Approximate values from a learned model for possibly hypothetical materials (not first-principles results).

With ML-r²SCAN, we obtain for Nb2Cu5Ge (space group Cmmm) a net magnetization of 0.00 μ_B/atom.
With ML-r²SCAN with HSE06 band edges, we obtain for the BaSi6/ZnTe (001) interface (remark: this method failed a lab check) a p-type SBH of 1.2 eV.